These calculated values have been blurred a little, so none is exact

The +2 state of the Ni interstitial in GeO2 (α-quartz, unpaired electrons: 2) was studied in approximate r2SCAN, where its migration barrier (along [0 0 1]) equals 0.16 eV.

Within approximate r2SCAN, interstitially diffusing Ge [0] in zinc-blende AlAs is found to have a migration enthalpy (in all three dimensions) of 0.29 eV.

Within approximate r2SCAN, interstitially diffusing Zr in charge state +4 in In2O3 in Ia-3 (bixbyite) (remark: In r2SCAN a form with the displaced host atom further from the guest, or the host further rearranged, lies up to 0.8 eV below the lowest compact form; The lowest form's or the saddle's largest moves, in the smaller cell and then in HSE06, add up to over 0.8 Å, so HSE06's value is less sure) is found to have a migration enthalpy (in all three dimensions) of 1.93 eV.

Within approximate r2SCAN, Ge(Nb) diffusing via V(Nb) in Nb (bcc) is found to have a long-range migration barrier (in all three dimensions) of 0.79 eV.

Substitutional Cl on the S sublattice diffusing with a S vacancy, q = +1 in ZnS in F-43m (zinc-blende) was studied in approximate r2SCAN, where its migration enthalpy (in all three dimensions) equals 2.61 eV.

The Hf interstitial carrying total charge +2 in BN (zinc-blende) was studied in approximate r2SCAN, where its migration barrier (in all three dimensions) equals 4.19 eV.

Within approximate HSE06, migration of interstitial C in ZrO2 in P21/c (monoclinic, charge +4) is found to have a long-range migration barrier (along [0 0 1]) of 0.75 eV.

Within approximate HSE06, interstitial Ga with charge +3 in α-quartz SiO2 is found to have a rate-limiting migration barrier (along [0 0 1]) of 0.06 eV.

Al on Si moving with a neighbouring V_Si, q = -2 in 4H-SiC (unpaired electrons: 3) was studied in approximate r2SCAN (remark: The lowest form has the vacancy as far from the guest as the definition allows, so they may repel, and be kept together only by the definition; If the spin changes on the way, to 1 unpaired electrons, the barrier in r2SCAN could be as low as 3.64 eV), where its migration enthalpy (within the (0 0 1) plane) equals 4.09 eV.

Within approximate r2SCAN, W migration by the interstitial mechanism in InGaAs2 in P-4m2 (ordered zinc-blende, charge +2, unpaired electrons: 2) (remark: The search reached its limit of time before it had tried every likely hop, so a lower path is likelier than usual; If the spin changes on the way, to 4 unpaired electrons, the barrier in HSE06 could be as low as 0.90 eV) is found to have a hopping barrier for long-range diffusion (within the (0 0 1) plane) of 0.9 eV.

As on interstitial sites, q = +5 in rhombohedral LiTaO3 was studied in approximate HSE06 (remark: The lowest form's or the saddle's largest moves, in the smaller cell and then in HSE06, add up to over 0.8 Å, so HSE06's value is less sure), where its long-range migration barrier (in all three dimensions) equals 3.02 eV.

Mobile interstitial Zn in charge state 0 in silicon was studied in approximate r2SCAN, where its rate-limiting migration barrier (in all three dimensions) equals 1.15 eV.